Estimates, from a fitted model

Columns: ML-estimated band gap [electronvolts]; ML-estimated Young's modulus E [GPa]
Ga2TeS3.7As0.3 is 2.2 44.6
CuH6C10Br is 1.9 17.2
Gd₀.₆Sm₀.₄AsO₄ is 5.3 134
Y3InS6 is 2.3 77
Cs₂Te₀.₉₄Se₀.₀₆ is 3.3 13.8
Zn3As4H20C4N2O12 is 4.5 28.2
Cu₁₂Zr₁₇(Sc₄O₂₉)₂ is 2.3 192
Bi₄Cl₂.₉₁Br₀.₀₉IO₄ is 2.2 60